Estimated by a model fitted to DFT

Formula & Method & Work of separation (WoS) [J/m²] \\
\hline
lithium chloride (100) [Fm$\bar{3}$m] on vanadium pentoxide (001) [P2$_1$/m] & ML-r2SCAN+rVV10 & 0.23 \\